# Machine-learning estimates

According to ML-RPBE, the (130) surface of Ti4MoCo in Cmmm has a N adsorption energy (RPBE) of -2.87 eV.